In place of calculations or measurements, all entries below give a machine-learned model's estimate of what the named method would yield. Some random noise has been added.

Result for the defect in diamond cubic Si made by adding an interstitial molybdenum atom to the vacancy-dopant cluster BV, surrogate HSE06 level, trapping energy (energy released when the neutral cluster binds one more neutral interstitial): about 3.8 eV.
The predicted interstitial binding energy (relative to the existing neutral cluster and a distant neutral interstitial, positive if bound) for the defect in diamond cubic silicon (Fd3̄m, #227) made by adding titanium at an interstitial site to the dopant-decorated vacancy Se3V, using surrogate HSE06, is about 1.3 eV.
With surrogate HSE06, the incremental interstitial binding energy for interstitial zirconium trapped by a dopant-vacancy complex of composition Bi4V in diamond cubic Si (Fd-3m, cubic) (remark: all defects neutral) is 0.7 eV.
Entry for N on Ge's site next to Se on Ge's site in diamond-cubic Ge (Fd-3m): surrogate HSE06 association energy for neutral defects (positive = bound) = 2.2 eV.
Using surrogate HSE06, we find that the capture energy (drop in energy on adding one neutral interstitial to the neutral cluster) for the palladium interstitial trapped by a vacancy with one Ge on neighbouring lattice sites in silicon-I is 4.25 eV.
For a system consisting of a vacant site bordered by one Zn in substitutional positions in silicon after capturing an interstitial tungsten atom, the surrogate HSE06 interstitial binding energy (relative to the existing neutral cluster and a distant neutral interstitial, positive if bound) is 3.1 eV.
Checked the surrogate HSE06 binding energy of the complex (neutral pair from neutral constituents, positive if bound) for a pair made of a Ta interstitial and an Au interstitial in zinc-blende SiGe (#216, an ordered alloy) and got 1.4 eV.
In this work, the E_bind (energy cost of separating the pair) for neutral defects for the Cl-Sr pair (Cl_i–Sr_Ge) in diamond-cubic germanium (Fd-3m) at the surrogate HSE06 level is 2.07 eV.
This section concerns the Ni$_{Si}$-Ta$_{Si}$ complex in zinc-blende SiGe (F-43m, cubic, modeled as an ordered alloy), whose binding energy (positive if they attract) (between neutral defects) in surrogate HSE06 is 2.07 eV.
The surrogate HSE06 number for the E$_{bind}$ (positive if bound) for neutral defects of Y on Ge's site next to interstitial W in zinc-blende SiGe (F-43m, an ordered alloy) is 1.9 eV.
As for a single hafnium interstitial trapped by a vacancy whose nearest neighbours include two Zn in diamond-cubic Ge (Fd-3m) (remark: all defects neutral), the interstitial trapping energy with surrogate HSE06 comes out at 2.2 eV.
The predicted pairing energy (isolated defects minus complex) for neutral defects for the F-S pair (Fᵢ–Sᵢ) in zinc-blende Si₀.₅Ge₀.₅ (ordered mixed crystal), using surrogate HSE06, is 1.3 eV.
The surrogate HSE06 number for the total vacancy-dopant binding energy of the GaTe2V cluster in diamond-cubic Ge (remark: all defects neutral) is about 5.31 eV.
The incremental interstitial binding energy that surrogate HSE06 assigns to one vanadium atom in an interstitial position held at a monovacancy with three Ga substituted in its first shell in α-Ge (remark: all defects neutral) is 2.2 eV.
